Machine-learning estimates for real and hypothetical materials (not first-principles results):

crystal, symmetry, system, method, remark, result
Bi₃InSn₂Se₈, C2/m, "Mn atom occupying an In lattice site, in the growth that favours it most", ML-r2SCAN+rVV10 with HSE06 band edges, further charges may be stable, defect formation enthalpy with the Fermi energy at midgap 0.27 eV
Ra₂In₂O₅, Ima2, "Yb atom occupying an In lattice site, in the growth that favours it most", ML-r2SCAN with HSE06 band edges, further charges may be stable, defect formation enthalpy with the Fermi energy at midgap -0.01 eV
NaCuTiS₃, Pnma, "La atom occupying a Na lattice site, in the growth that favours it most", ML-r2SCAN with HSE06 band edges, further charges may be stable, defect formation enthalpy with the Fermi energy at midgap 0.48 eV
Cd₄Fe₆Te₁₃, I4̄3m, "Ni atom occupying a Fe lattice site, in the growth that favours it most", ML-r2SCAN+rVV10 with HSE06 band edges, further charges may be stable, defect formation enthalpy with the Fermi energy at midgap 0.77 eV
Mg₂ZnSe₂S, Cmc2₁, "Al atom occupying a Mg lattice site, in the growth that favours it most", ML-r2SCAN with HSE06 band edges, further charges may be stable, defect formation enthalpy with the Fermi energy at midgap -0.40 eV
Ca₂P₂Se₆, R3̄, Si atom occupying a P lattice site, "an ML model of the study of a defect (r2SCAN+rVV10, against HSE06's band edges)", further charges may be stable, ΔHf of the defect at EF = E_VBM + Eg/2 in its most favorable growth limit 0.21 eV
ordered Mg₀.₅Cd₀.₅Te, P4̄m2, Ag atom occupying a Mg lattice site, "an ML model of the study of a defect (r2SCAN+rVV10, against HSE06's band edges, with one trapped carrier's self-interaction removed)", further charges may be stable, ΔHf of the defect at EF = E_VBM + Eg/2 in its most favorable growth limit 0.32 eV
K₂Na₄Be₂O₅, P4₂/mnm, "Cl atom occupying an O lattice site, in the growth that favours it most", ML-r2SCAN with HSE06 band edges, further charges may be stable, defect formation enthalpy with the Fermi energy at midgap 1.37 eV
Hg₄BeSe₅, I4̄, "native Be interstitial, in the growth that favours it most", ML-r2SCAN+rVV10 with HSE06 band edges, further charges may be stable, defect formation enthalpy with the Fermi energy at midgap 0.63 eV
MgSe, P6₃mc, "vanadium atom occupying a Mg lattice site, in the growth that favours it most", ML-r2SCAN+rVV10 with HSE06 band edges, further charges may be stable, defect formation enthalpy with the Fermi energy at midgap 1.07 eV
Cd2GeP4, Pnma, "C on P's site, in the growth that favours it most", ML-r2SCAN with HSE06 band edges, further charges may be stable, defect formation enthalpy with the Fermi energy at midgap 2.15 eV
HfGeO₄, I4₁/a, interstitial H atom, "an ML model of the study of a defect (r2SCAN, against HSE06's band edges)", further charges may be stable, ΔHf of the defect at EF = E_VBM + Eg/2 in its most favorable growth limit 1.33 eV
LiCuI2, I-42d, Te on I's site, "an ML model of the study of a defect (r2SCAN, against HSE06's band edges)", further charges may be stable, ΔHf of the defect at EF = E_VBM + Eg/2 in its most favorable growth limit 0.56 eV
Ag₂Al₂Te₃Se, C2, "F atom occupying a Se lattice site, in the growth that favours it most", ML-r2SCAN+rVV10 with HSE06 band edges, further charges may be stable, defect formation enthalpy with the Fermi energy at midgap 2.11 eV
As₂SeO₂, P2₁/c, "As vacancy, in the growth that favours it most", ML-r2SCAN+rVV10 with HSE06 band edges, further charges may be stable, defect formation enthalpy with the Fermi energy at midgap 1.62 eV
Na₂Sc₂TiS₆, C2/m, "O atom occupying a S lattice site, in the growth that favours it most", ML-r2SCAN with HSE06 band edges, further charges may be stable, defect formation enthalpy with the Fermi energy at midgap 0.60 eV
CaLa2Sc2O7, P42/mnm, "La on Ca's site, in the growth that favours it most", ML-r2SCAN with HSE06 band edges, further charges may be stable, defect formation enthalpy with the Fermi energy at midgap -1.41 eV
Lu₃InO₆, Cmc2₁, "native Lu interstitial, in the growth that favours it most", ML-r2SCAN with HSE06 band edges, further charges may be stable, defect formation enthalpy with the Fermi energy at midgap 3.06 eV
BaBi₂B₄O₁₀, P2₁/c, "W atom occupying a Bi lattice site, in the growth that favours it most", ML-r2SCAN with HSE06 band edges, further charges may be stable, defect formation enthalpy with the Fermi energy at midgap 1.80 eV
BeB₄ON₄, R3m, Mg atom occupying a B lattice site, "an ML model of the study of a defect (r2SCAN, against HSE06's band edges)", further charges may be stable, ΔHf of the defect at EF = E_VBM + Eg/2 in its most favorable growth limit 1.91 eV
ZnSiHg₂As₃P₃, Cc, "Li atom occupying a Zn lattice site, in the growth that favours it most", ML-r2SCAN with HSE06 band edges, further charges may be stable, defect formation enthalpy with the Fermi energy at midgap 0.25 eV
SrZnO₂, Pnma, "Ce atom occupying a Sr lattice site, in the growth that favours it most", ML-r2SCAN with HSE06 band edges, further charges may be stable, defect formation enthalpy with the Fermi energy at midgap -0.35 eV
Ca₂BiV₃O₁₁, P1̄, "vanadium antisite on the Bi site, in the growth that favours it most", ML-r2SCAN with HSE06 band edges, further charges may be stable, defect formation enthalpy with the Fermi energy at midgap 0.62 eV
CdSe, P6₃mc, "native Cd interstitial, in the growth that favours it most", ML-r2SCAN+rVV10 with HSE06 band edges, further charges may be stable, defect formation enthalpy with the Fermi energy at midgap 0.57 eV
YVO₄, I4₁/a, "vanadium antisite on the Y site, in the growth that favours it most", ML-r2SCAN with HSE06 band edges, further charges may be stable, defect formation enthalpy with the Fermi energy at midgap 1.62 eV
VO(AsO₄), P4/n, "Si atom occupying a vanadium lattice site, in the growth that favours it most", ML-r2SCAN+rVV10 with HSE06 band edges, further charges may be stable, defect formation enthalpy with the Fermi energy at midgap 2.52 eV
ordered Mg₀.₂₅Zn₀.₇₅Se, P4̄3m, O atom occupying a Se lattice site, "an ML model of the study of a defect (r2SCAN, against HSE06's band edges, with one trapped carrier's self-interaction removed)", further charges may be stable, ΔHf of the defect at EF = E_VBM + Eg/2 in its most favorable growth limit 1.72 eV
MgZnS2, I-42d, "Zn on Mg's site, in the growth that favours it most", ML-r2SCAN+rVV10 with HSE06 band edges, further charges may be stable, defect formation enthalpy with the Fermi energy at midgap -0.03 eV
PrTeI, Pmmn, interstitial H atom, "an ML model of the study of a defect (r2SCAN+rVV10, against HSE06's band edges)", further charges may be stable, ΔHf of the defect at EF = E_VBM + Eg/2 in its most favorable growth limit 1.68 eV
Al3InGa4As4P4, Cc, "Ga on As's site, in the growth that favours it most", ML-r2SCAN+rVV10 with HSE06 band edges, further charges may be stable, defect formation enthalpy with the Fermi energy at midgap 1.82 eV
Li₂CaThS₄, P2/m, "Ho atom occupying a Th lattice site, in the growth that favours it most", ML-r2SCAN with HSE06 band edges, further charges may be stable, defect formation enthalpy with the Fermi energy at midgap 0.00 eV
Zr3N4, Pnma, Nb on Zr's site, "an ML model of the study of a defect (r2SCAN, against HSE06's band edges)", further charges may be stable, ΔHf of the defect at EF = E_VBM + Eg/2 in its most favorable growth limit 0.13 eV